crystal	space group	theory	λ at the reflectance dip [nm]
Bi₃Nd₁₀Te₃	P6̄2m	ML-r²SCAN+rVV10	502
Ba3Sr3ZnIn2	P-62m	ML-DFT (r2SCAN)	458
Mg6GaIn	Pbca	ML-DFT (r2SCAN)	578
Ca3ZnAl3Sn2	P-62m	ML-DFT (r2SCAN)	489
Sn₁₆Ga₄Zn₁₈Mg₃La₈	Immm	ML-DFT (r2SCAN)	504
PtCoSc₂	P4/mmm	ML-DFT (r2SCAN)	505
SnBeCu₂	Pmmn	ML-DFT (r2SCAN)	573
Ga₂In₄Sr₃	C2/m	ML-DFT (r2SCAN)	486
Pt₇Fe₃Se₂S₁₂	P4/mmm	ML-r²SCAN+rVV10	513
F₃Rh₃Pd	R3̄m	ML-DFT (r2SCAN)	498
Y₂Al₂Zn₁₀SbRh	P4̄3m	ML-DFT (r2SCAN)	501
Cr₂MgLa	R3̄m	ML-DFT (r2SCAN)	503
GaZn7	Fm-3m	ML-DFT (r2SCAN)	488
Hf3Ni2Ir	P4/mmm	ML-DFT (r2SCAN)	465
Sn₃Hf₂	P4/nmm	ML-DFT (r2SCAN)	488
PdPt₄Sc₅	P4/mmm	ML-DFT (r2SCAN)	425
CaLa8Co2	C2/m	ML-DFT (r2SCAN)	512
Al₆AuNi₅	Cmmm	ML-DFT (r2SCAN)	714
Ba6La6Nb5Rh5	Pmmn	ML-DFT (r2SCAN)	474
Ir₂ErCa	P4/mmm	ML-DFT (r2SCAN)	418
BiPdAl	Pnma	ML-DFT (r2SCAN)	488
Al₂In₃Th₃	P6̄2m	ML-DFT (r2SCAN)	535
Pd₂ZrLa	P4/mmm	ML-DFT (r2SCAN)	439
Y3Ir5Rh10W3	P4/mmm	ML-DFT (r2SCAN)	531